Within ML-r2SCAN+rVV10, the yttrium orthovanadate (110) (zircon type)–gold (111) interface (remark: this method failed a lab check) is found to have a separation work of 0.49 J m-2.
Within ML-r2SCAN+rVV10, C₉H₇Br₂NO₂ (space group Cc) is found to have an estimated electronic band gap of 3.05 eV.
Within ML-r2SCAN+rVV10, the scandium nitride (001) (rock salt type)–lead (111) interface (remark: this method failed a lab check) is found to have a separation work of 0.71 J m-2.
Within ML-r2SCAN+rVV10, 2L-Ta₆AgS₆ (remark: this method failed a lab check) is found to have a work of adhesion (Wad) of 0.465 J m-2.